Hf2W2MoTc2Mg (space group P4/mmm); ML-r2SCAN meta-GGA; bulk modulus: 190 GPa
DyRu2P2 (space group I4/mmm); ML-r2SCAN meta-GGA; bulk modulus: 181 GPa
Ba2SnS4 (space group P21/c), (11-1) surface; ML-r2SCAN meta-GGA; surface energy: 0.37 J/m2
amorphous La0.43Zr0.38Al0.19O1.69; ML-r²SCAN+rVV10 (remark: a learned potential made the glass); density: 5.50 g/cm³
Cr3Ga/c-BN(001) metal-semiconductor junction; ML-r²SCAN with HSE06 band edges (remark: this method failed a lab check); electron barrier: 3.23 eV
Zn0.125Cd0.875Se/In0.8125Al0.1875P heterojunction, coherently strained to (001)-oriented InP; ML-HSE06 with spin–orbit coupling (remark: this method failed a lab check); electron barrier from the first layer into the second: 0.55 eV
UC5O6N2H2 (space group C2/c); ML-r2SCAN meta-GGA; mean electron mass: 22.6 m_e
NiGdW2O8 (space group C2/c), Ni vacancy; ML-r²SCAN with HSE06 band edges (remark: further charges may be stable); transition level above valence band (0/-1): 0.57 eV
LuHgP2Se6 homobilayer; ML-r²SCAN+rVV10 (remark: this method failed a lab check); work of separation: 0.264 J/m²
KZr2SbSe6 (space group P-31m), Sb migration by the vacancy mechanism, charge: 1, path: the easiest; ML-HSE06 on a learned potential's paths; migration barrier: 1.28 eV
SmPdZn (space group P-62m); ML-r2SCAN meta-GGA; bulk modulus: 91 GPa
GaTaO4 (space group C2/m); ML-r2SCAN meta-GGA (remark: without LO-TO splitting); top optical phonon: 935 cm-1
Cu11Ge4O16 (space group P1), neutral O vacancy, O-rich; ML-r²SCAN+U; defect formation energy: 2.42 eV
BaCu2S2(103) surface (space group I41/amd); an ML model of the study of adsorption in HSE06 (starting from r²SCAN+rVV10's structures); adsorption energy of O by HSE06: 1.50 eV
C13H18O2S5(110) surface (space group C2/c), from the bulk band edges; ML-r²SCAN+U; ionization energy: 5.12 eV
Si0.375Ge0.625/Si0.5Ge0.5 on Si0.25Ge0.75(001); ML-HSE06 with spin–orbit coupling (remark: this method failed a lab check); hole barrier from the first layer into the second: 0.07 eV
amorphous Si0.72Al0.2La0.08O1.86; ML-r2SCAN meta-GGA (remark: a learned potential made the glass); estimated gap with tail states: 4.42 eV
ZrPt3/AlN(0001) metal-semiconductor junction; ML-r2SCAN meta-GGA; interface energy: 1.95 J/m²
ScZnAgGe2(22-1) surface (space group P2/c); ML-r2SCAN meta-GGA; work function: 4.38 eV
LiGaI4(011) surface (space group P21/c); ML-r²SCAN+rVV10; ionization energy: 6.63 eV
Ag2PS2 (space group P41); ML-r2SCAN meta-GGA; mean electron mass: 0.89 m_e
amorphous Se0.62In0.38; ML-r²SCAN+rVV10 (remark: a learned potential made the glass); density: 5.53 g/cm³
YGa6/AlGaSb2(001) metal-semiconductor junction; ML-r²SCAN with HSE06 band edges (remark: this method failed a lab check); electron barrier: 0.30 eV
Ag3TaSe4 (space group P-43m); ML-HSE06 hybrid DFT; electronic permittivity: 4.80
Hf3Zr3CoSb2 (space group P-62m); ML-r2SCAN meta-GGA; estimated band gap: 0.00 eV
Sr2Mg2W3O10 (space group P1); ML-r²SCAN+U and HSE06; static permittivity: 16.7
CoMg7O16 (space group Cmmm); ML-HSE06 hybrid DFT; estimated band gap: 2.85 eV
I-42d CuGaSe2(101) on I4/mmm SrO2(001); ML-r²SCAN+rVV10 with HSE06 band edges; valence offset (film less substrate): 1.21 eV
MgBe5Pd2Te8 (space group P-4m2); ML-r2SCAN meta-GGA; mean electron mass: 0.63 m_e
CdAlSiAs3 (space group P31); ML-r2SCAN meta-GGA (remark: without LO-TO splitting); top optical phonon: 422 cm-1
hexagonal BaAgP(0001) on a cubic AlP(110) substrate; ML-r²SCAN+rVV10 (remark: this method failed a lab check); work of separation: 0.60 J/m²
Ca3CdZnAs2S2 (space group P1); ML-r²SCAN+rVV10; hole mass: 0.51 m_e